Machine-learning estimates, not calculations

Q: What does ML-estimated HSE06 give for Mo occupying one Ga site as a nearest neighbour of an extra H atom between lattice sites in wurtzite GaN (remark: shallow levels aren't counted)?
A: The distance of the +4/+3 level below the conduction band is 2.83 eV.

Task: estimate the ML-r2SCAN result for the Na_Al–V_Al complex, q = -5 in θ-Al2O3.
Answer: hopping barrier for long-range diffusion 2.69 eV